Ta4GaCr3 (Pmmm, No. 47); ML-r2SCAN; D(E_F): 0.60 per eV per atom
BiTe2 (Cmce, No. 64); ML-r²SCAN+rVV10; D(E_F): 0.48 per eV per atom
Mg2RhSb (Imm2, No. 44); ML-r2SCAN; D(E_F): 0.31 per eV per atom
Ba8TaCuMo (Pmmm, No. 47); ML-r2SCAN; D(E_F): 0.8 per eV per atom
Ba2RhPt3P4 (P-4m2, No. 115); ML-r2SCAN; D(E_F): 0.59 per eV per atom
Ti4CuZn5 (P4/mmm); ML-r2SCAN; D(E_F): 0.45 per eV per atom
Y2CdAu2 (P4/mbm); ML-r2SCAN; D(E_F): 0.8 per eV per atom
La8Fe8TeS7 (P6_3/mmc, No. 194); ML-r2SCAN; D(E_F): 0.40 per eV per atom
Na2PaPuSe4 (P2/m, No. 10); ML-r²SCAN+rVV10; D(E_F): 0.47 per eV per atom
LaCoCuN2 (I-4m2, No. 119); ML-r2SCAN; D(E_F): 0.20 per eV per atom
NbFe6Au5 (Cmmm, No. 65); ML-r2SCAN; D(E_F): 0.59 per eV per atom
ZrNbSi2 (P4/mmm, No. 123); ML-r2SCAN; D(E_F): 0.48 per eV per atom
Mg2AuAl (P6_3/mmc, No. 194); ML-r2SCAN; D(E_F): 0.22 per eV per atom
ThRhSn4 (F-43m, No. 216); ML-r2SCAN; D(E_F): 0.47 per eV per atom
Sr2RhCu3Ga4 (P-4m2, No. 115); ML-r2SCAN; D(E_F): 0.45 per eV per atom
HfS (P4/nmm); ML-r2SCAN; D(E_F): 0.53 per eV per atom